Machine-learning estimates (not first-principles results):

With ML-r2SCAN+rVV10, we obtain for Cl6Eu4O [P6_3mc] (remark: without LO-TO splitting) a highest optical phonon frequency at Γ of 389 cm⁻¹.

Calculations on As2CdMnO7 [C2] with ML-r2SCAN+U yield an electron band mass of 0.35 mₑ.

With ML-r2SCAN meta-GGA, we obtain for HfMn4Mo5 [P4/mmm] a bulk elastic modulus of 156 GPa.

Calculations on an isolated Cu impurity in W with ML-r2SCAN meta-GGA yield a solution enthalpy referenced to the pure solute element of 1.63 eV.

Calculations on TiSi2(001) (Fddd) covered by hexagonal AlN(0001)B with ML-r2SCAN+rVV10 (remark: this method failed a lab check) yield a work of separation of 3.38 J m⁻².

Calculations on melt-quenched amorphous Lu0.59Ti0.29La0.12O1.645 with ML-r2SCAN with HSE06's shift (remark: a learned potential made the glass; this method failed a lab check) yield an estimated Tauc bandgap Eg of 4.48 eV.

Calculations on MnO4W [Cmcm] with ML-r2SCAN+U yield a shear modulus of elasticity of 28.6 GPa.

With ML-r2SCAN+rVV10, we obtain for In2O3P2 [R-3m] a bulk elastic modulus of 71 GPa.

Calculations on the (103) surface of MgO6Ti8 [P2/m] with ML-r2SCAN meta-GGA yield an E_vac − EF of 3.48 eV.

Calculations on the (31-2) surface of N3Sc4Te2 [C2/m] with ML-r2SCAN meta-GGA yield an E_vac − EF of 4.62 eV.

With ML-r2SCAN+rVV10, we obtain for GaGe4Rb12S18Ta [Cm] a hole effective mass mp* of 9.9 mₑ.

With ML-r2SCAN meta-GGA, we obtain for F5LiOTe [P-1] a bulk elastic modulus of 17.1 GPa.

With ML-r2SCAN meta-GGA, we obtain for a dilute Sb solute in Fe [Im-3m] a solution enthalpy referenced to the pure solute element of 0.76 eV.

Calculations on melt-quenched amorphous Ge25Sb7Si17Te51 with an ML model of a learned potential yield a mass density (ρ) of 4.91 g/cm^3.

With ML-r2SCAN meta-GGA, we obtain for a neutral molybdenum-site vacancy (V_Mo) in Mo2Te3 [P2_1/m] (Mo-rich) a defect formation energy of 0.72 eV.

Calculations on a neutral nickel-site vacancy (V_Ni) in Fe3Nb4Ni2 [Imma] (Ni-rich) with ML-r2SCAN meta-GGA yield a defect formation energy of 2.25 eV.

With ML-r2SCAN meta-GGA, we obtain for an isolated Ag impurity in Mn [P4_132] a solution enthalpy referenced to the pure solute element of 0.52 eV.

Calculations on Cu and Fe on each other's sites in FeCu [R-3m] (charge: 0) with ML-r2SCAN meta-GGA yield a total energy change on exchanging the positions of two nearby atoms of -0.06 eV.

With ML-r2SCAN meta-GGA, we obtain for CsCu2F12FrSc2 [I-42m] a hole effective mass mp* of 26.0 mₑ.

Calculations on Dy2N3Zr [P-3m1] with ML-r2SCAN meta-GGA (remark: 4f levels left out) yield an estimated E_gap of 0.00 eV.

With ML-r2SCAN meta-GGA, we obtain for Ga4P3Sb [Amm2] an optical dielectric constant of 11.0.

With ML-r2SCAN+rVV10, we obtain for As2Cs2K3Ni [P6_3/mmc] (remark: without LO-TO splitting) a highest optical phonon frequency at Γ of 239 cm⁻¹.

Calculations on BiSc3Te2 [Immm] with ML-r2SCAN meta-GGA yield a bulk resistivity at room temperature of 39.0 micro-ohm cm.